Estimated by a model fitted to DFT

estimated HSE06 hybrid DFT gives a vacancy of O next to interstitial vanadium (V, which isn't a vacancy) in MgO (Fm-3m) (remark: shallow levels aren't counted) a (2+/3+) defect level above the top of the valence band of 2.57 eV. surrogate HSE06 hybrid DFT gives a pair made of an interstitial lithium atom and an interstitial fluorine atom in zinc-blende Si$_{0.5}$Ge$_{0.5}$ (an ordered alloy) a pairing energy for (F$_{\mathrm{i}}$–Li$_{\mathrm{i}}$)$^{2+}$ from F$_{\mathrm{i}}^{+}$ + Li$_{\mathrm{i}}^{+}$ (positive if bound) of -0.04 eV. ML-estimated HSE06 hybrid DFT gives a pair made of an interstitial copper atom and a zirconium atom occupying a boron lattice site in h-BN a pairing energy for Fermi level at the valence band maximum (positive if bound) of -0.84 eV. estimated HSE06 hybrid DFT gives a pair made of a niobium atom occupying a hafnium lattice site and a sodium atom occupying a hafnium lattice site in ferroelectric orthorhombic HfO$_{2}$ (remark: shallow levels aren't counted) a (2-/0) defect level below the bottom of the conduction band of 4.66 eV.